| crystal | space group | method | birefringence |
|---|---|---|---|
| La<sub>2</sub>PdSiO<sub>6</sub> | P-1 | ML-HSE06 hybrid DFT | 0.139 |
| CsBa<sub>2</sub>UO<sub>5</sub> | C2 | ML-r2SCAN+U and HSE06 | 0.066 |
| ordered K<sub>0.875</sub>Rb<sub>0.125</sub>BiSe<sub>2</sub> | Cc | ML-r2SCAN, of the electrons alone, at long wavelengths | 0.593 |
| Ti(PO<sub>4</sub>)F | C2/c | ML-r2SCAN meta-GGA | 0.244 |
| Ca3Al3TaSi2O14 | P321 | ML-r2SCAN meta-GGA | 0.037 |
| Mg2GaSbO6 | P-1 | ML-PBEsol+U | 0.044 |
| AlNb<sub>8</sub>B<sub>7</sub>O<sub>32</sub> | I-42m | ML-HSE06 hybrid DFT | 0.040 |
| BiLa<sub>3</sub>Te<sub>6</sub> | R3m | ML-r2SCAN and r2SCAN+rVV10 | 0.194 |
| K2ZnCl4 | Pnma | ML-HSE06 hybrid DFT | 0.017 |
| Y<sub>2</sub>SiO<sub>5</sub> (YSO) | C2/c | ML-HSE06, of the electrons alone, at long wavelengths | 0.030 |
| NaZnAsO<sub>4</sub> (sodium zinc arsenate) | Pnma | ML-HSE06 hybrid DFT | 0.032 |
| Sr4Al6O12Te | I-43m | ML-r2SCAN meta-GGA | 0.000 |
| ScSiNi2P5O18 | Pbca | ML-r2SCANh, of the electrons alone, at long wavelengths | 0.013 |
| SrBCuSe<sub>3</sub> | Cmcm | ML-r2SCAN meta-GGA | 0.435 |
| BeZnTeSe | R3m | ML-HSE06 hybrid DFT | 0.047 |
| RbCdVTe<sub>4</sub> | Cmcm | ML-r2SCAN meta-GGA | 0.464 |
| RbSeF<sub>5</sub> | Pnma | ML-r2SCAN and r2SCAN+rVV10 | 0.054 |
| Dy3ZnBiO4 | P-1 | ML-r2SCAN meta-GGA | 0.707 |
| Hf<sub>6</sub>ThTi<sub>5</sub>O<sub>24</sub> | C2/m | ML-r2SCANh, of the electrons alone, at long wavelengths | 0.131 |
| Sr<sub>4</sub>Fe<sub>9</sub>Ni<sub>6</sub>SO<sub>24</sub> | I-43m | ML-HSE06 hybrid DFT | 0.009 |
| CrSb<sub>3</sub>Te<sub>6</sub> | R-3m | ML-r2SCAN and r2SCAN+rVV10 | 1.243 |
| Na3Cr3SnO8 | R-3m | ML-HSE06 hybrid DFT | 0.336 |
| TiRuO<sub>4</sub> | P2<sub>1</sub>/c | ML-HSE06 hybrid DFT | 0.351 |
| BaAl<sub>2</sub>O<sub>4</sub> (barium monoaluminate) | R3m | ML-r2SCANh, of the electrons alone, at long wavelengths | 0.007 |
| BaSc2F8 | C2/m | ML-r2SCAN meta-GGA | 0.039 |
| Li<sub>8</sub>BeIn<sub>2</sub>S<sub>3</sub>O<sub>5</sub> | C2/c | ML-HSE06 hybrid DFT | 0.092 |
| Cu<sub>2</sub>CdSbTe<sub>4</sub> | I-42m | ML-HSEsol, of the electrons alone, at long wavelengths | 0.272 |
| Ga<sub>3</sub>CoO<sub>6</sub> | Pna2<sub>1</sub> | ML-r2SCAN+U and HSE06 | 0.081 |
| C<sub>2</sub>H<sub>7</sub>O<sub>8</sub>PSr | P2<sub>1</sub>/c | ML-r2SCAN meta-GGA | 0.052 |
| Sr<sub>2</sub>RhVO<sub>6</sub> | P2<sub>1</sub>/c | ML-r2SCAN+U, of the electrons alone, at long wavelengths | 0.027 |
| Ba<sub>3</sub>Te<sub>2</sub>Se | P-3m1 | ML-r2SCAN and r2SCAN+rVV10 | 0.005 |
| Ca7MgP6O23 | P-1 | ML-r2SCAN meta-GGA | 0.016 |